Estimated by a model fitted to DFT

## Pca21 HfO2(210) on C2/c Ta2O5(100)
ML-r²SCAN+rVV10 results
separation work: 2.1 J m-2

## Fe3Al (100)/Rh (100)
ML-r²SCAN+rVV10 results
separation work: 4.9 J m-2

## V2AlC (10-10)/Sc2C (0001)
ML-r²SCAN+rVV10 results
separation work: 2.2 J m-2

## C2/m Zn2V2O7(021) on Pm-3m Sr3BiN(100)
ML-r²SCAN+rVV10 results
separation work: 1.2 J m-2

## matlockite-structured BiOCl (001) covered by Ce (001)
ML-r²SCAN+rVV10 results
remark: this method failed a lab check: a work of adhesion's change between two substrates
ideal work of separation (W_sep): 1.1 J m-2

## P63/mmc Cr2AlC(0001) on P63mc MoN(11-20)
ML-r²SCAN+rVV10 results
separation work: 4.7 J m-2

## FePt (100)/Ta2AlC (0001)
ML-r²SCAN+rVV10 results
separation work: 5.5 J m-2

## HoHg (110)/MgSc2S4 (110)
ML-r²SCAN+rVV10 results
remark: this method failed a lab check: work of separation
separation work: 1.6 J m-2